Estimates from a network trained on simulations for known or invented materials (not calculations):

At the ML-r2SCAN level, amorphous Y68Zr20Ta12 oxide (remark: a learned potential made the glass) shows a static dielectric constant of 20.4.

According to ML-r²SCAN+rVV10, the TaN-ended ε-TaN-type TaN(11−21)/Ta(110) interface (remark: this method failed a lab check) has a work of separation of 3.96 J/m².

At the ML-r2SCAN level, the Ag2WMoO6(331) surface [Fm-3m] shows an E_surf of 0.95 J/m².

According to ML-PBEsol, AuSiF6 [P-1] has a bulk modulus of 29.7 GPa.